Rough figures, taken from calculations and perturbed at random.

In approximate HSE06, the (+2/0) transition level below the conduction band associated with a defect pair of a germanium-on-aluminum substitution and a germanium-on-aluminum substitution (Ge(Al)–Ge(Al)) in corundum (Al2O3) is about 2.88 eV.
The metastable (−1/−2) double acceptor level above the valence band obtained with approximate r²SCAN for an indium–phosphorus divacancy (V(In)–V(P)) in zincblende InP is 0.21 eV.
Property: pairing energy (positive means attraction) for (S(O)–W(Hf))⁻¹ formed from S(O)⁰ + W(Hf)⁻¹; system: a defect pair of a sulfur-on-oxygen substitution and a tungsten-on-hafnium substitution (S(O)–W(Hf)) in monoclinic HfO2 (remark: a level of S_O–W_Hf may be missing); approximate PBE0 value: about 1.5 eV.
Going by approximate r2SCAN+rVV10 with HSE06 band edges, the valence band discontinuity ΔE_v (positive if higher in RbBr) for the RbBr(100)/CaMoO4(001) heterojunction should be about 1.6 eV.
